Surrogate-model predictions

[ML-estimated r²SCAN+rVV10] P-3m1 Ag2F(01-11) on P4/mmm TiAlN2(001) [rock salt (100)]: interface separation energy = 2.45 J/m²
[ML-estimated r²SCAN+rVV10] Fm-3m Ir(100) on Fd-3m YIr2(111): interface separation energy = 4.95 J/m²
[ML-estimated r²SCAN+rVV10] C2/c Pd5B2(201) on Pnma ScAlO3(110) (remark: this method failed a lab check: work of separation): interface separation energy = 1.34 J/m²
[ML-estimated r²SCAN+rVV10] P6/mmm YSi2(11-20) on P-3m1 SrZn2P2(0001) (remark: this method failed a lab check: work of separation): interface separation energy = 1.45 J/m²
[ML-estimated r²SCAN+rVV10] Mn5Ge3 (10-10) (P6_3/mcm) with a V2AlC (0001) (P6_3/mmc) overlayer: interface separation energy = 4.07 J/m²
[ML-estimated r²SCAN+rVV10] P4/mmm NbIr(101) on P63/mmc CuAlO2(11-20) (remark: this method failed a lab check: work of separation): interface separation energy = 2.33 J/m²
[ML-estimated r²SCAN+rVV10] Au (100) (Fm-3m) with a HfRu (100) (Pm-3m) overlayer: interface separation energy = 4.21 J/m²
[ML-estimated r²SCAN+rVV10] Cu3TaSe4 (110) (P-43m) with a FeAs2 (010) (Pnnm) overlayer: interface separation energy = 0.65 J/m²
[ML-estimated r²SCAN+rVV10] W (100) (Pm-3n) with an Ir3Si (001) (I4/mcm) overlayer: interface separation energy = 6.96 J/m²
[ML-estimated r²SCAN+rVV10] Al (001)/HfO2 (001) (tetragonal zirconia structure) (remark: this method failed a lab check: a work of adhesion's change between two substrates): work of interfacial separation per unit area = 1.13 J/m²
[ML-estimated r²SCAN+rVV10] Nb(110) on MoSi2(101) (molybdenum disilicide structure) (remark: this method has passed no lab check, and failed one on pairs that react): work of interfacial separation per unit area = 4.2 J/m²
[ML-estimated r²SCAN+rVV10] LaScO3 (100) (Pnma) with a SrSnO3 (001) (Pnma) overlayer: interface separation energy = 3.01 J/m²
[ML-estimated r²SCAN+rVV10] ZnSe (111)B (F-43m) with a PdTe2 (0001) (P-3m1) overlayer (remark: this method failed a lab check: work of separation): interface separation energy = 0.5 J/m²
[ML-estimated r²SCAN+rVV10] B (10-11) (R-3m) with a Ru (0001) (P6_3/mmc) overlayer (remark: this method failed a lab check: work of separation): interface separation energy = 4.35 J/m²
[ML-estimated r²SCAN+rVV10] GaSb (110) (F-43m) with a Sc2Se3 (001) (Fddd) overlayer: interface separation energy = 0.35 J/m²
[ML-estimated r²SCAN+rVV10] Ar (100) (Fm-3m) with an YNi2 (100) (Fd-3m) overlayer (remark: this method failed a lab check: work of separation): interface separation energy = 0.18 J/m²